compound; symmetry; case; theory; remark; formation energy at the VBM for charge state -1 [eV]
Ge2S4Si; P21/c; S antisite on the Ge site (S_Ge), at the allowed chemical potentials that minimize its formation energy; ML-r²SCAN+rVV10 with HSE06 band edges; further charges may be stable; 3.36
HgMgSeTe; R3m; Li dopant on a Hg site (Li_Hg), at the allowed chemical potentials that minimize its formation energy; ML-r²SCAN+rVV10 with HSE06 band edges; further charges may be stable; 0.67
Cr3GaO6; Pm; interstitial O, in the growth that favours it most; ML-r²SCAN with HSE06 band edges; further charges may be stable; 5.84
GeMg2Te4; Pnma; Cl dopant on a Te site (Cl_Te), at the allowed chemical potentials that minimize its formation energy; ML-r²SCAN with HSE06 band edges; further charges may be stable; 2.08
AlGePSr2; P21/m; Ni dopant on an Al site (Ni_Al), at the allowed chemical potentials that minimize its formation energy; ML-r²SCAN+rVV10 with HSE06 band edges; further charges may be stable; 2.79
CuS7Sc3Si; P63; Ca dopant on a Cu site (Ca_Cu), at the allowed chemical potentials that minimize its formation energy; ML-r²SCAN with HSE06 band edges; further charges may be stable; 5.60
BaO3Ti; C2221; Al dopant on a Ti site (Al_Ti), at the allowed chemical potentials that minimize its formation energy; ML-r²SCAN with HSE06 band edges; further charges may be stable; 1.98
AuBaPuS2Se; Cmcm; Pu monovacancy (V_Pu), at the allowed chemical potentials that minimize its formation energy; ML-r²SCAN+rVV10 with HSE06 band edges; further charges may be stable; 2.71
Be2HgSe3; Cc; F dopant on a Se site (F_Se), at the allowed chemical potentials that minimize its formation energy; ML-r²SCAN+rVV10 with HSE06 band edges; further charges may be stable; 3.09
Al6O13Sr4; I-43m; Ti dopant on an Al site (Ti_Al), at the allowed chemical potentials that minimize its formation energy; ML-r²SCAN with HSE06 band edges; further charges may be stable; 6.89
Al2SbAs; I-42d; Se on Sb's site, in the growth that favours it most; ML-r²SCAN with HSE06 band edges; further charges may be stable; 3.31
CaO8V2Zr; I-4m2; B dopant on a Zr site (B_Zr), at the allowed chemical potentials that minimize its formation energy; ML-r²SCAN with HSE06 band edges; further charges may be stable; 5.60